Approximate values from a learned model for real and hypothetical materials (not first-principles results):

Compound  Space group  Method  Remark  Result
AgSnSeF  Cmme  ML-r2SCAN meta-GGA  -  electronic contribution to the polarizability 14.5 Å³ per formula unit
Pb2Ni2Fe3Tm4O14  Immm  ML-r2SCAN+U  4f levels left out  dE_g/dP -16 meV/GPa
Ca3MgPt2O9 (calcium magnesium platinum oxide)  P6_3/mmc  ML-r2SCAN meta-GGA  -  vibrational contribution to the free energy at 100 K 59.9 meV per atom
Tm-Y-Bi compound TmYBi2  R-3m  ML-OFR2  -  mass per unit volume 9.2 g cm⁻³
Sr2CaO3 (strontium calcium oxide)  Cc  ML-r2SCAN meta-GGA  -  ratio of bulk to shear moduli (K/G) 1.74
Cr2MnTe4  P312  ML-r2SCAN meta-GGA  -  mass per unit volume 6.15 g cm⁻³
Li6ZnO4 (lithium zinc oxide)  P4_2/nmc  ML-r2SCAN meta-GGA  -  first moment of the normalized phonon density of states 412 cm^-1
Sr2LaAg  P4mm  ML-r2SCAN meta-GGA  -  ρλ 37.8 ×10⁻¹⁶ Ω m²